All results below come from a machine-learned surrogate that estimates what the named method would give; none is a calculation or measurement. Some random noise has been added.

Property: bulk-to-interface transfer energy (dopant energy at the best interface site minus that in the semiconductor); system: substitutional Zn at the boundary between Ge(001) and a film of Ca5Si3 (remark: an idealized interface); ML-r2SCAN value: about -1.2 eV.
What does ML-HSE06 give for the binding energy (cost of moving the two defects far apart, all species neutral) of the nearest-neighbour configuration of one Ag atom in place of a host W atom and an extra Cr atom on the monolayer in monolayer WSe2? 3.28 eV.
In the case of Sn(100) bonded to ruthenium diboride-type RuB2(110) with a sheet density of 9.1e14 F atoms per cm² in between (remark: not checked against measurements), the relaxed film-substrate work of separation from ML-r2SCAN is 0.02 J/m2.
ML-HSE06 puts the binding energy (separated minus paired, all defects neutral) for a complex of the Cl_i defect and one Hf atom in an interstitial position at nearest-neighbour separation in θ-Al2O3 at 5.9 eV.
Turning to a pair of adjacent defects in quartz-type GeO2 comprising Sc at an interstitial site and substitutional N on the O site, the ML-HSE06 pair dissociation energy (energy needed to split the neutral pair into isolated neutral defects) amounts to about 4.4 eV.
Question: For the 1NN complex of one Mn atom in an interstitial position with one Y atom in place of a host Si atom in silicon, what is the pair dissociation energy (energy needed to split the neutral pair into isolated neutral defects) in ML-HSE06? Answer: 2.04 eV.
Going by ML-r2SCAN, the impurity-modified work of separation for the Cr(110)/sinoite-type Si2N2O(010) interface after the addition of Cr impurities at 3.5e14 cm⁻² (remark: not checked against measurements) should be about 3.08 J/m².
For a complex of one vacancy and one In on adjoining lattice sites in Ge (Fd-3m) after capturing interstitial Zr (remark: all defects neutral), we find the ML-HSE06 binding energy of the added interstitial to be 2.46 eV.
Our ML-HSE06 estimate of the complex binding energy (sum of the two neutral formation energies minus that of the neutral pair) for the nearest-neighbour configuration of a single Be vacancy and Co on the Be sublattice in BeO (P63mc) is about 7.0 eV.
Note on a single Bi atom replacing Si at the boundary between Si(111) and a film of Zr2Cu (relaxed from COD 1524981) (remark: an idealized interface): best-site segregation energy (interface minus semiconductor interior) with ML-r2SCAN is about -1.18 eV.
With the ML-HSE06 functional, the stepwise interstitial binding energy for N at an interstitial site attached to a vacant site bordered by two Sn in substitutional positions in silicon (remark: all defects neutral) works out to 3.5 eV.
For a system consisting of the Sb3V complex in Si (Fd-3m), the ML-HSE06 vacancy-dopant cluster binding energy (amount by which the neutral cluster lies below all its isolated neutral parts) is 4.9 eV.
What does ML-r2SCAN give for the relaxed film-substrate work of separation of Zn(0001)/Al2O3(0001) (corundum structure) with an amount of O equivalent to 0.77 ML between film and substrate (remark: not checked against measurements)? 1.0 J/m2.
Going by ML-r2SCAN, the energy of segregation (dopant at the optimal interface site minus dopant in the semiconductor) for an interstitial W atom located at the Ge(001)/ZrN (rock salt) boundary (remark: an idealized interface) should be about -2.8 eV.
